All results below come from a machine-learned surrogate that estimates what the named method would give; none is a calculation or measurement. Some random noise has been added.

Density functional theory with estimated r2SCAN puts the work of separation (relaxed, with the impurity staying on whichever surface gives the lower energy) for the Au(111)/delafossite-type PdCoO2(01-12) interface after the addition of F at a dose of 1.2e15 cm^-2 (remark: not checked against measurements) at 1.4 J/m².
The relaxed work of adhesion for the Cr(110)/rock salt-type TiN(110) interface after the addition of N at a coverage of 0.75 ML (remark: not checked against measurements), according to estimated r2SCAN, is 2.63 J/m2.
According to estimated r2SCAN+rVV10, the relaxed adhesion energy (work per area to split the interface, minimized over which surface keeps the impurity) for Ag(001) deposited over 2/3 ML of Ti on PdCoO2(01-12) (delafossite structure) (remark: this method has passed no lab check, and failed one on pairs that react) equals about 0.7 J/m2.
Going by estimated r2SCAN+rVV10, the interfacial work of separation (both surfaces relaxed, impurity retained by the one that binds it more strongly) for Ti(0001)/Ga-ended 211 MAX-type Ti2GaC(0001) with Cr at 0.43 monolayer coverage between film and substrate (remark: this method has passed no lab check, and failed one on pairs that react) should be 4.1 J/m2.
If estimated r2SCAN is used for the W(110)/TaN(10-10) (tungsten carbide structure) boundary decorated with Cl at a coverage of 0.17 ML (remark: not checked against measurements), the resulting separation energy per unit area (after relaxation, impurity kept on the side that minimizes the energy) is 0.05 J/m².
In this work, the work of separation after relaxation for ilmenite-type MgTiO3(10-14) coated with Ni(001), with S impurities at 6.7e14 cm⁻² at the boundary (remark: not checked against measurements) at the estimated r2SCAN level is 0.0 J/m².
Property: work of separation (relaxed, with the impurity staying on whichever surface gives the lower energy); system: the RuAl(110)/tungsten carbide-type MoC(10-10) interface with 9.5 atoms/nm² of F (remark: not checked against measurements); estimated r2SCAN value: 0.1 J/m².
Estimated r2SCAN+rVV10 predicts the work of separation (relaxed separated slabs minus the joined interface, per unit area, with the impurity on its preferred side) for the Ni(001)/TiN(001) (rock salt structure) junction incorporating 6.2e14 Cl atoms per square centimetre (remark: this method has passed no lab check, and failed one on pairs that react) to be 0.9 J/m2.
In the case of a film of CuPd(110) on α-cristobalite-type SiO2(111) with Ti impurities at 1.1e15 cm⁻² at the interface (remark: this method failed a lab check: a work of adhesion's change between two substrates), the relaxed separation work from estimated r2SCAN+rVV10 is 2.35 J/m².
We report the estimated r2SCAN+rVV10 interfacial work of separation (both surfaces relaxed, impurity retained by the one that binds it more strongly) for the interface between Nb(110) and Ta2C(01-11) (anti-CdI2 structure) containing 3.4 atoms/nm² of N (remark: this method has passed no lab check, and failed one on pairs that react) as 3.7 J/m2.
If estimated r2SCAN is used for the Li(110)/B-ended aluminium diboride-type TiB2(0001) boundary decorated with O at 8.8 atoms per nm² (remark: not checked against measurements), the resulting impurity-modified work of separation is about 0.12 J/m2.
If you need the film-substrate work of separation (including relaxation, with the impurity remaining on the surface where it is more stable) for Au(001) deposited over an amount of B equivalent to 1.08 ML on Al-ended Nb2AlC(0001) (211 MAX structure) (remark: not checked against measurements), estimated r2SCAN gives 1.7 J/m2.
The estimated r2SCAN+rVV10 functional places the relaxed separation work (lower of the values for leaving the impurity on the film or on the substrate) for a film of Pb(001) on Si-ended A15-type Mo3Si(110) with 3.5 H atoms per square nanometre at the interface (remark: this method has passed no lab check, and failed one on pairs that react) at about 1.19 J/m2.
Estimated work of separation for W(110) on CaZrO3(001) (orthorhombic perovskite structure) with 6.5e14 Cl atoms per square centimetre where the two meet (remark: this method failed a lab check: a work of adhesion's change between two substrates) (estimated r2SCAN+rVV10): 0.3 J/m2.
For a system consisting of a film of Bi(0001) on Fe2P-type Pd2Si(0001) with 1.56 ML of N at the interface (remark: this method has passed no lab check, and failed one on pairs that react), the estimated r2SCAN+rVV10 relaxed separation work (lower of the values for leaving the impurity on the film or on the substrate) is about 0.4 J/m2.
The value we adopt for the estimated r2SCAN relaxed separation work of an overlayer of Zn(0001) on rhombohedral trifluoride-type AlF3(01-12) with 10.4 atoms/nm² of O at the buried interface (remark: not checked against measurements) is about 0.5 J/m2.
